Tb3CuSiS7 (No. 173); ML-r²SCAN; shear modulus: 39 GPa
Cs4CdAg2H2SeI12 (No. 36); ML-r2SCAN+rVV10; formation energy: -0.8 eV per atom
Mn2P2S7 (No. 5), antisite Mn on the P sublattice (Mn(P)); ML-r2SCAN with HSE06 band edges (remark: further charges may be stable); transition level above valence band (+1/0): 0.5 eV
amorphous As79Ta21 oxide; ML-r²SCAN (remark: a learned potential made the glass); formation energy: -2.1 eV/atom
a-(MgO)0.806(SiO2)0.173(Ta2O5)0.02; ML-r²SCAN (remark: a learned potential made the glass); static dielectric constant: 10
amorphous Pd73Mo4B23 alloy; ML-r²SCAN (remark: a learned potential made the glass); density: 9.2 g/cm³
ZrSc2Re6 (Cmcm), (112) surface; ML-r²SCAN; surface energy: 2.9 J/m²
Ge0.9375Si0.0625/Hg0.3125Zn0.6875S0.875Se0.125 heterojunction grown on GaAs(001); ML-HSE06 + SOC (remark: this method failed a lab check); hole barrier from the first layer into the second: 1.5 eV
orthorhombic CaZrO3 (010) covered by cubic LaPd3 (110); ML-r2SCAN+rVV10 (remark: this method failed a lab check); work of separation: 1.8 J/m²
Tb4RhIn (F-43m); ML-r²SCAN; formation energy: -0.6 eV per atom
Pb2PdBr6 (No. 14), (111) face, from the bulk band edges; ML-HSE06; ionization potential: 7.2 eV
WSe2 monolayer in contact with CoSi2 (110); ML-r2SCAN+rVV10 with HSE06 band edges (remark: this method failed a lab check); electron barrier: 0.9 eV
TaHg2Ga (No. 123), (101) face; ML-r²SCAN; work function: 4.3 eV
ZnAsP (No. 5); ML-r2SCAN+rVV10 (remark: without LO-TO splitting); highest zone-center phonon frequency: 420 cm⁻¹
La3PdBi3 (C2/m); ML-r²SCAN; plasma frequency: 1.2 eV
Cs2UPuO6 (Fm-3m); ML-HSE06; predicted band gap: 2.9 eV